ML-r2SCAN+rVV10 with HSE06 band edges predicts that Pt(001) on ZnWO4(010) (wolframite structure) has a ΦBn of 1.19 eV.
ML-r2SCAN+rVV10 with HSE06 band edges predicts that Ga(010) in contact with tetragonal zirconia-type HfO2(101) has a ΦBn of 2.23 eV.
ML-r2SCAN+rVV10 with HSE06 band edges gives CuPd(110) in contact with Sb2O3(100) a ΦBn of 1.40 eV.
ML-r2SCAN+rVV10 with HSE06 band edges predicts that Os(0001) on SrHfO3(001) (orthorhombic perovskite structure) has a ΦBn of 2.25 eV.
ML-r2SCAN+rVV10 with HSE06 band edges predicts that Zn(0001) in contact with corundum-type Al2O3(01−12) has a ΦBn of 3.66 eV.
ML-r2SCAN+rVV10 with HSE06 band edges predicts that RuAl(110) in contact with α-silicon nitride-type Si3N4(0001) has a ΦBn of 3.99 eV.
ML-r2SCAN+rVV10 with HSE06 band edges predicts that Cr(110) in contact with ZrO2-terminated BaZrO3(001) has a ΦBn of 0.96 eV.
ML-r2SCAN+rVV10 with HSE06 band edges gives Sr(111) in contact with Y2Si2O7(111) a ΦBn of 1.21 eV.
ML-r2SCAN+rVV10 with HSE06 band edges gives Ir(001) in contact with KCl(001) a ΦBn of 3.19 eV.
ML-r2SCAN+rVV10 with HSE06 band edges gives Li(110) in contact with Li2O(110) a ΦBn of 2.39 eV.
ML-r2SCAN+rVV10 with HSE06 band edges predicts that RuAl(110) in contact with La-terminated La2SiO5(010) has a ΦBn of 2.38 eV.
ML-r2SCAN+rVV10 with HSE06 band edges gives Pt(111) in contact with BaO(001) a ΦBn of 2.10 eV.
ML-r2SCAN+rVV10 with HSE06 band edges predicts that Mg(0001) in contact with CaZrO3(001) has a ΦBn of 0.90 eV.
ML-r2SCAN+rVV10 with HSE06 band edges predicts that Ru(0001) in contact with Sn-terminated SrSnO3(010) has a ΦBn of 0.97 eV.
ML-r2SCAN+rVV10 with HSE06 band edges predicts that Pd(001) in contact with SnO(001) has a ΦBn of 0.01 eV.
ML-r2SCAN+rVV10 with HSE06 band edges gives Ga(010) in contact with corundum-type In2O3(01−12) a ΦBn of -0.43 eV.